Neural-network predictions for real and hypothetical materials (not calculations):

Calculations on a neutral vacancy on the selenium sublattice in LiSr3BSb2Se2 [P21/c, monoclinic] (Se-rich) with ML-r2SCAN yield an energy of formation of 5.25 eV.